| Formula | Functional | Remark | Static dielectric constant |
|---|---|---|---|
| amorphous Nb43Zr31B14Y12 oxynitride with 41% N | ML-r²SCAN | a learned potential made the glass | 25.6 |
| melt-quenched amorphous silicon strontium aluminum oxide (Sr/(Si+Sr+Al) = 0.39, Al/(Si+Sr+Al) = 0.12) | ML-r²SCAN | a learned potential made the glass | 8.3 |
| melt-quenched amorphous aluminum strontium phosphorus oxide (Sr/(Al+Sr+P) = 0.4, P/(Al+Sr+P) = 0.05) | ML-r²SCAN | a learned potential made the glass | 9.8 |
| melt-quenched amorphous aluminum lanthanum calcium oxide (La/(Al+La+Ca) = 0.09, Ca/(Al+La+Ca) = 0.03) | ML-r²SCAN | a learned potential made the glass | 10.2 |
| amorphous B58Al19Bi15Ni8 oxide | ML-r²SCAN | a learned potential made the glass | 7.6 |
| melt-quenched amorphous Ta–P–Te–S (50 at.% Ta, 3 at.% P, 11 at.% Te and 36 at.% S) | ML-r²SCAN | a learned potential made the glass | 18.9 |
| melt-quenched amorphous tin titanium gallium oxide (Ti/(Sn+Ti+Ga) = 0.26, Ga/(Sn+Ti+Ga) = 0.19) | ML-r²SCAN | a learned potential made the glass | 16.0 |
| amorphous Al60Si36Mo4 oxide | ML-r²SCAN | a learned potential made the glass | 6.64 |
| melt-quenched amorphous aluminum calcium oxide (Ca/(Al+Ca) = 0.45) | ML-r²SCAN | a learned potential made the glass | 10.3 |
| amorphous La40H22N24Nb14 at 2.279 g/cm³ | ML-r²SCAN | a learned potential made the glass | 18.2 |
| melt-quenched amorphous tin tantalum titanium oxide (Ta/(Sn+Ta+Ti) = 0.32, Ti/(Sn+Ta+Ti) = 0.12) | ML-r²SCAN | a learned potential made the glass | 16.6 |
| amorphous Si70Ca30 oxynitride with 13% N | ML-r²SCAN | a learned potential made the glass | 7.42 |
| melt-quenched amorphous MgSiON (22.7 at.% Mg, 22.7 at.% Si, 27.3 at.% O and 27.3 at.% N) | ML-r²SCAN | a learned potential made the glass | 9.3 |
| melt-quenched amorphous magnesium oxide | ML-r²SCAN | a learned potential made the glass | 9.7 |
| melt-quenched amorphous In–S (9 at.% In and 91 at.% S) | ML-r²SCAN | a learned potential made the glass | 6.70 |
| melt-quenched amorphous Mg–Ge–As–S (54 at.% Mg, 35 at.% Ge, 6 at.% As and 5 at.% S) | ML-r²SCAN | a learned potential made the glass | 16.2 |
| melt-quenched amorphous SiN (atomic ratio Si:N = 72:28, 2.577 g/cm3) | ML-r²SCAN | a learned potential made the glass | 14.9 |
| melt-quenched amorphous zirconium magnesium strontium oxide (Mg/(Zr+Mg+Sr) = 0.18, Sr/(Zr+Mg+Sr) = 0.18) | ML-r²SCAN | a learned potential made the glass | 19.3 |
| amorphous Pb70Si26In4 oxide | ML-r²SCAN | a learned potential made the glass | 16.6 |
| melt-quenched amorphous ZrSiON (25.1 at.% Zr, 12.4 at.% Si, 37.5 at.% O and 25 at.% N) | ML-r²SCAN | a learned potential made the glass | 20.2 |
| amorphous Al85Zr15 oxynitride with 11% N | ML-r²SCAN | a learned potential made the glass | 11.0 |
| amorphous Al70Mg16Si14 oxide | ML-r²SCAN | a learned potential made the glass | 8.0 |
| melt-quenched amorphous SiBON (21 at.% Si, 19.4 at.% B, 37 at.% O and 22.7 at.% N) | ML-r²SCAN | a learned potential made the glass | 4.67 |
| amorphous In49Sn29Mg22 oxide | ML-r²SCAN | a learned potential made the glass | 14.8 |
| amorphous Si74B13Y8Al5 oxynitride with 25% N | ML-r²SCAN | a learned potential made the glass | 5.91 |
| melt-quenched amorphous Ga–Ge–S (54 at.% Ga, 10 at.% Ge and 36 at.% S) | ML-r²SCAN | a learned potential made the glass | 16.2 |
| melt-quenched amorphous titanium tantalum lead oxide (Ta/(Ti+Ta+Pb) = 0.41, Pb/(Ti+Ta+Pb) = 0.15) | ML-r²SCAN | a learned potential made the glass | 24.5 |
| melt-quenched amorphous hafnium lanthanum oxide (La/(Hf+La) = 0.06) | ML-r²SCAN | a learned potential made the glass | 19.6 |
| melt-quenched amorphous aluminum tantalum titanium oxide (Ta/(Al+Ta+Ti) = 0.37, Ti/(Al+Ta+Ti) = 0.1) | ML-r²SCAN | a learned potential made the glass | 13.2 |
| melt-quenched amorphous LaAlHfON (16 at.% La, 14.4 at.% Al, 9.6 at.% Hf, 51.1 at.% O and 9 at.% N) | ML-r²SCAN | a learned potential made the glass | 18.7 |
| melt-quenched amorphous SiLaBON (22.1 at.% Si, 9.4 at.% La, 9.4 at.% B, 31.9 at.% O and 27.1 at.% N) | ML-r²SCAN | a learned potential made the glass | 10.9 |
| melt-quenched amorphous zirconium hafnium lanthanum silicon oxide (Hf/(Zr+Hf+La+Si) = 0.18, La/(Zr+Hf+La+Si) = 0.1, Si/(Zr+Hf+La+Si) = 0.06) | ML-r²SCAN | a learned potential made the glass | 21.9 |